1. LuSi on top of GaAs(100): ML-r2SCAN with HSE06 band edges (remark: this method failed a lab check) electron barrier height 0.36 eV
2. BaO3Zr in Pm-3m, H incorporated on the O sublattice (H_{O}): ML-HSE06 (remark: further charges may be stable) transition level ε(+/0) measured from the VBM 4.60 eV
3. ML arsenene/Pd(111): ML-r2SCAN+rVV10 unrelaxed work of adhesion 2.00 J m-2
4. tetragonal CdSnP2(110) on cubic ZnSe(110): ML-r2SCAN+rVV10 (remark: this method failed a lab check) work of separation W_sep 1.37 J m-2
5. Cs3NbS4 in Pnma: ML-r2SCAN and r2SCAN+rVV10 static dielectric constant ε_0 7.1
6. Sb in R-3m, Pt in dilute solid solution: ML-r2SCAN+rVV10 solution energy E_sol (elemental solute reference) 0.11 eV
7. cubic SrMg(100) on TiO2(100) [P42/mnm]: ML-r2SCAN+rVV10 (remark: this method failed a lab check) work of separation W_sep 1.83 J m-2
8. V3Rh on SiGe(110): ML-r2SCAN specific interface energy γ_i 0.51 J m-2
9. Co8HPd3 in I213: ML-PBEsol bulk elastic modulus 213 GPa
10. Ti2MgN in Cmcm, (021) surface: ML-r2SCAN surface energy per unit area 1.71 J m-2
11. a-SiO2/a-HfO2 interface with B–Ca oxide interlayer (cation ratio 50:50, total cation dose 10.9×10¹⁴ cm⁻²): ML-r2SCAN (remark: a learned potential made the glass; this method failed a lab check; the HfO2 is largely crystalline) threshold voltage shift -0.605 V
12. AlGaAs2 in P-4m2, As on Ga's site: ML-HSE06 (remark: further charges may be stable) transition level ε(+/0) measured from the VBM 0.90 eV
13. melt-quenched amorphous Zr0.69Hf0.19Al0.12Ox: ML-r2SCAN with HSE06's shift (remark: a learned potential made the glass; this method failed a lab check) predicted E_Tauc 5.18 eV
14. GaAl4As5 in Cmc21, temperature: 300: ML-r2SCAN isotopically pure average lattice thermal conductivity at room temperature (r2SCAN, BTE) 41 W/m-K
15. H2O8Sb2Ti in C2/m: ML-r2SCAN+rVV10 enthalpy of formation -1.82 eV per atom
16. Y3Sc7Fe6Sn3Te9 in P-43n: ML-r2SCAN+rVV10 bulk elastic modulus 77 GPa
17. Sc5Sn3 on top of CdSe(10-10): ML-r2SCAN specific interface energy γ_i -1.24 J m-2
18. AsCuGa2Te2 in I-4m2, Mg incorporated on the Cu sublattice (Mg_{Cu}): ML-HSE06 (remark: further charges may be stable) transition level ε(+/0) measured from the VBM 0.93 eV
19. melt-quenched amorphous Se0.97Sb0.03: ML-r2SCAN+rVV10 (remark: a learned potential made the glass) material density 4.26 g/cm^3
20. crystalline Zr3TaN4 deposited on a-ZrO2: ML-r2SCAN (remark: a learned potential made the glass; this method failed a lab check) EWF 3.73 eV
21. HgZn2Se3 in Fdd2, interstitial Cu: an ML model of the study of a defect (r2SCAN, against HSE06's band edges) (remark: further charges may be stable) ΔE_f of the defect at midgap under optimal growth conditions for its formation 0.84 eV
22. Mo2O7Sr in P21/c: ML-r2SCAN optical dielectric constant 3.15
23. As4Tc(111) surface in Cc, from the bulk band edges: ML-r2SCAN ionisation energy 4.92 eV
24. a-Al0.6Mg0.4O0.95N0.24/GaAs interface: ML-r2SCAN with hybrid band edges (remark: a learned potential made the glass; this method failed a lab check) conduction band discontinuity (Al0.6Mg0.4O0.95N0.24 relative to GaAs) 1.64 eV